## In0.25Ga0.75As0.125Sb0.875/AlAs0.125P0.4375Sb0.4375 interface on a (001) GaSb substrate
ML-HSE06 with spin–orbit coupling results
remark: this method failed a lab check
conduction band lineup (AlAs0.125P0.4375Sb0.4375 measured from In0.25Ga0.75As0.125Sb0.875): 0.10 eV